# Machine-learning estimates for possibly hypothetical materials

When the interface between Ca3Co and amorphous HfSiO4, interfacial oxygen 7 nm⁻² is calculated with ML-r2SCAN (remark: a learned potential made the glass; this method failed a lab check), the effective metal work function is 3.67 eV.
When BeIn on amorphous SiO2 is calculated with ML-r2SCAN (remark: a learned potential made the glass; this method failed a lab check), the effective metal work function is 3.98 eV.
We ran ML-r2SCAN on the interface between crystalline Ti3Ir and amorphous ZrO2 (remark: a learned potential made the glass; this method failed a lab check) and found that its effective metal work function is 3.65 eV.
We ran ML-r2SCAN on the interface between crystalline NbTa and amorphous Al2O3, interfacial oxygen 4.5 nm⁻² (remark: a learned potential made the glass; this method failed a lab check) and found that its effective metal work function is 4.06 eV.
When the interface between crystalline AgTi and amorphous ZrO2 is calculated with ML-r2SCAN (remark: a learned potential made the glass; this method failed a lab check), the effective metal work function is 3.68 eV.
We ran ML-r2SCAN on crystalline MoTiN2 on amorphous HfO2 with 2 O/nm² between them (remark: a learned potential made the glass; this method failed a lab check) and found that its effective metal work function is 4.58 eV.
We ran ML-r2SCAN on the interface between Al3Mg and amorphous ZrO2 (remark: a learned potential made the glass; this method failed a lab check) and found that its effective metal work function is 3.58 eV.
When largely disordered NiSr on amorphous Al2O3 is calculated with ML-r2SCAN (remark: a learned potential made the glass; this method failed a lab check), the effective metal work function is 3.16 eV.